Learned estimates of DFT results for real and hypothetical materials (not calculations).

[ML-r2SCAN with HSE06 band edges] Ag₃AsS₃ in P-1, #2, S-on-Ag antisite (S_Ag), under the most favorable growth conditions for the defect (remark: further charges may be stable): energy of defect formation with the Fermi level at the gap centre = 1.02 eV
[ML-r2SCAN with HSE06 band edges] VSbO₄ in Pna2₁, #33, substitutional Te on the Sb site (Te_Sb), under the most favorable growth conditions for the defect (remark: further charges may be stable): energy of defect formation with the Fermi level at the gap centre = 0.23 eV
[ML-r2SCAN with HSE06 band edges] Mg₂GeO₄ in Imma, #74, interstitial H (Hᵢ), under the most favorable growth conditions for the defect (remark: further charges may be stable): energy of defect formation with the Fermi level at the gap centre = 0.52 eV
[ML-r2SCAN with HSE06 band edges] Sr₂MgGe₂O₇ melilite, vacant O site (Va_O), under the most favorable growth conditions for the defect (remark: further charges may be stable): energy of defect formation with the Fermi level at the gap centre = 0.62 eV
[ML-r2SCAN+rVV10 with HSE06 band edges] Mg₂CdHg₂SeO₄ in P-1, #2, substitutional Li on the Hg site (Li_Hg), under the most favorable growth conditions for the defect (remark: further charges may be stable): energy of defect formation with the Fermi level at the gap centre = 1.01 eV
[an ML model of the study of a defect (r2SCAN, against HSE06's band edges)] sodium calcium aluminum phosphide Na₃Ca₃AlP₄ in P6₃mc, #186, substitutional Mg on the Al site (Mg_Al) (remark: further charges may be stable): ΔHf of the defect at EF = E_VBM + Eg/2 in its most favorable growth limit = 0.21 eV
[an ML model of the study of a defect (r2SCAN+rVV10, against HSE06's band edges)] GeBi₂Se₄ in R-3m, #166, substitutional Ag on the Ge site (Ag_Ge) (remark: further charges may be stable): ΔHf of the defect at EF = E_VBM + Eg/2 in its most favorable growth limit = -0.05 eV
[an ML model of the study of a defect (r2SCAN+rVV10, against HSE06's band edges, with one trapped carrier's self-interaction removed)] Cd4ZnBe3S8 in Pc, In on Cd's site (remark: further charges may be stable): ΔHf of the defect at EF = E_VBM + Eg/2 in its most favorable growth limit = -0.04 eV
[ML-r2SCAN+rVV10 with HSE06 band edges] kesterite-type Cu₂ZnGeTe₄, vacant Zn site (Va_Zn), under the most favorable growth conditions for the defect (remark: further charges may be stable): energy of defect formation with the Fermi level at the gap centre = 0.55 eV
[ML-r2SCAN with HSE06 band edges] potassium gallium selenide KGaSe₂ in I-42d, #122, substitutional Si on the Ga site (Si_Ga), under the most favorable growth conditions for the defect (remark: further charges may be stable): energy of defect formation with the Fermi level at the gap centre = 0.44 eV
[ML-r2SCAN+rVV10 with HSE06 band edges] SiSe₂ in P2₁/c, #14, substitutional I on the Se site (I_Se), under the most favorable growth conditions for the defect (remark: further charges may be stable): energy of defect formation with the Fermi level at the gap centre = 1.70 eV
[ML-r2SCAN with HSE06 band edges] barium tantalum oxide Ba₄Ta₂O₉ in P2₁/c, #14, vacant Ta site (Va_Ta), under the most favorable growth conditions for the defect (remark: further charges may be stable): energy of defect formation with the Fermi level at the gap centre = 2.40 eV